Surrogate-model predictions

| Formula | Case | Theory | Energy barrier for diffusion (excluding formation) [eV] |
|---|---|---|---|
| HfO2 | interstitial Co atom in charge state +1, polar orthorhombic | estimated HSE06 | 2.01 |